| Compound | Symmetry | System | Functional | Specific surface energy [J m-2] |
|---|---|---|---|---|
| InTiTaO₆(112̄0) slab | P312, no. 149 | - | ML-r2SCAN | 1.22 |
| Hf2VCr3 | R-3m | (21-34) surface | ML-PBEsol | 2.88 |
| BaTiF₆(331) slab | Fm3̄m, no. 225 | - | ML-r2SCAN+U | 0.28 |
| C₆H₅Cl₃Se(11̄1) slab | P1̄, no. 2 | - | ML-r2SCAN | 0.04 |
| Ag₄SnBi(202̄1) slab | P6̄2m, no. 189 | - | ML-r2SCAN | 0.57 |
| Rb₃CuO₂F₂(103) slab | Immm, no. 71 | - | ML-r2SCAN+rVV10 | 0.39 |
| PdSe₂O₅(110) slab | C2/c, no. 15 | - | ML-r2SCAN+rVV10 | 0.30 |
| CaAl₂SiS₆(001) slab | Cmce, no. 64 | - | ML-r2SCAN | 0.38 |
| Li₃SnCl₇(100) slab | Cm, no. 8 | - | ML-r2SCAN+rVV10 | 0.17 |
| LaYMgO₄(102̄) slab | P2₁/c, no. 14 | - | ML-r2SCAN | 1.10 |
| Ag₂PbTeS₂(103) slab | Imm2, no. 44 | - | ML-r2SCAN+rVV10 | 0.38 |
| LiSrAl₂(021) slab | Cmcm, no. 63 | - | ML-r2SCAN | 0.74 |